Please note that all values here are machine-learned estimates of the indicated method's results, not actual calculations or measurements. Some random noise has been added.

Applied to YF₃ (010) coated with TiN (001), with O at a dose of 1.4e15 cm^-2 at the boundary (remark: not checked against measurements), surrogate r²SCAN gives the work of separation (relaxed separated slabs minus the joined interface, per unit area, with the impurity on its preferred side) as about 0.3 J m⁻².
We consider the Ru (0001)/Sr-terminated SrSnO₃ (010) stack with 11.3 atoms of F per square nanometre between the layers (remark: not checked against measurements), for which the surrogate r²SCAN relaxed adhesion energy (work per area to split the interface, minimized over which surface keeps the impurity) is 0.7 J m⁻².
The surrogate r2SCAN+rVV10 number for the relaxed separation work (lower of the values for leaving the impurity on the film or on the substrate) of the interface between Ag (001) and CdF₂ (111) containing Ti at a dose of 1.4e15 cm^-2 (remark: this method failed a lab check: a work of adhesion's change between two substrates) is 1.7 J m⁻².
In the surrogate r2SCAN+rVV10 description of Zn (0001) in contact with MoSi₂ (110) across an interface containing 1.3e15 Cl atoms per square centimetre (remark: this method has passed no lab check, and failed one on pairs that react), the relaxed separation work (lower of the values for leaving the impurity on the film or on the substrate) is about 1.5 J m⁻².
For the Au (001)-on-TiN (001) interface carrying 8.7e14 Cl atoms per square centimetre (remark: this method has passed no lab check, and failed one on pairs that react), the impurity-modified work of separation expected from surrogate r2SCAN+rVV10 is about 0.67 J m⁻².
